# Learned estimates of DFT results for known or invented materials

| Formula | Space group | Functional | Result |
|---|---|---|---|
| La8Ge6SbP4Se7 | P2/m | ML-r²SCAN+rVV10, quasi-harmonic to first order | average linear CTE at room temperature (r2SCAN) 10.9 ×10⁻⁶ K⁻¹ |
| Re5Mo3PtAu | R-3m | ML-r²SCAN, quasi-harmonic to first order | average linear CTE at room temperature (r2SCAN) 6.4 ×10⁻⁶ K⁻¹ |
| AlHf3N2 | P63/mmc | ML-r²SCAN, quasi-harmonic to first order | average linear CTE at room temperature (r2SCAN) 7.1 ×10⁻⁶ K⁻¹ |
| Sc5U5Ge8 | P63/mcm | ML-r²SCAN, quasi-harmonic to first order | average linear CTE at room temperature (r2SCAN) 11.0 ×10⁻⁶ K⁻¹ |
| Y3V3Ga6MoAu6 | Imma | ML-r²SCAN | direction-averaged coefficient of linear thermal expansion (CLTE) at room temperature 12.0 ×10⁻⁶ K⁻¹ |
| BaHIO | F-43m | ML-r²SCAN, quasi-harmonic to first order | average linear CTE at room temperature (r2SCAN) 21.8 ×10⁻⁶ K⁻¹ |
| Cu4PdO5 | P42/m | ML-r²SCAN, quasi-harmonic to first order | average linear CTE at room temperature (r2SCAN) 5.4 ×10⁻⁶ K⁻¹ |
| Sr3Ge2As4 | P21/c | ML-r²SCAN+rVV10 | direction-averaged coefficient of linear thermal expansion (CLTE) at room temperature 11.9 ×10⁻⁶ K⁻¹ |
| Li2GeO3 | C2/m | ML-r²SCAN | direction-averaged coefficient of linear thermal expansion (CLTE) at room temperature 17.6 ×10⁻⁶ K⁻¹ |
| Th2Mo2C3 | C2/m | ML-r²SCAN, quasi-harmonic to first order | average linear CTE at room temperature (r2SCAN) 5.7 ×10⁻⁶ K⁻¹ |
| RhZnIn2 | P63/mmc | ML-r²SCAN, quasi-harmonic to first order | average linear CTE at room temperature (r2SCAN) 13.8 ×10⁻⁶ K⁻¹ |
| CoFe15 | Pmma | ML-r²SCAN | direction-averaged coefficient of linear thermal expansion (CLTE) at room temperature 11.6 ×10⁻⁶ K⁻¹ |
| V5As4 | I4/m | ML-r²SCAN | direction-averaged coefficient of linear thermal expansion (CLTE) at room temperature 10.8 ×10⁻⁶ K⁻¹ |
| Li2MgGeS4 | I-4 | ML-r²SCAN | direction-averaged coefficient of linear thermal expansion (CLTE) at room temperature 10.5 ×10⁻⁶ K⁻¹ |
| Cs2NbF6 | C2/m | ML-r²SCAN, quasi-harmonic to first order | average linear CTE at room temperature (r2SCAN) 27.8 ×10⁻⁶ K⁻¹ |
| LiMg3B8 | P6/mmm | ML-r²SCAN, quasi-harmonic to first order | average linear CTE at room temperature (r2SCAN) 10.1 ×10⁻⁶ K⁻¹ |